Surrogate-model predictions

Au on C's site next to vanadium (V, which isn't a vacancy) on C's site in 4H-SiC (P63mc) was studied in ML-HSE06 hybrid DFT, where its pair binding energy for Au<sub>C</sub><sup>+1</sup> + vanadium<sub>C</sub><sup>+1</sup> → (Au<sub>C</sub>-vanadium<sub>C</sub>)<sup>+2</sup> (energy released on pairing) equals 0.54 eV.
Within ML-predicted HSE06 hybrid DFT, substitutional sulfur neighboring a copper interstitial in silicon is found to have a pair binding energy for S<sub>Si</sub><sup>0</sup> + Cu<sub>i</sub><sup>+1</sup> → (S<sub>Si</sub>-Cu<sub>i</sub>)<sup>+1</sup> (energy released on pairing) of 0.94 eV.
Within surrogate HSE06 hybrid DFT, a fluorine-on-arsenic substitution neighboring a magnesium-on-gallium substitution in gallium(III) arsenide (remark: shallow levels aren't counted) is found to have an acceptor ionization energy (0/−1) of 0.96 eV.
Within ML-estimated HSE06 hybrid DFT, substitutional arsenic neighboring a chromium interstitial in germanium (remark: shallow levels aren't counted) is found to have a (+2/+1) CTL above the VBM of 0.3 eV.
Within ML-HSE06 hybrid DFT, an indium-on-hafnium substitution neighboring a niobium-on-hafnium substitution in m-hafnia (remark: shallow levels aren't counted) is found to have a (−1/−2) CTL above the VBM of 4.74 eV.
Within ML-predicted HSE06 hybrid DFT, an arsenic-on-oxygen substitution neighboring a hafnium-on-indium substitution in c-indium(III) oxide (remark: shallow levels aren't counted) is found to have a (+4/+2) CTL above the VBM of 1.17 eV.
A magnesium-on-indium substitution neighboring a hydrogen interstitial in IGZO (P2/m, No. 10) (alloy in an ordered configuration) was studied in estimated HSE06 hybrid DFT, where its pair binding energy for neutral pair from neutral constituents (energy released on pairing) equals 3.2 eV.
Ta migration by the interstitial mechanism in BeO (P63mc) (wurtzite, charge +3) was studied in ML-estimated r2SCAN meta-GGA, where its migration barrier equals 2.01 eV.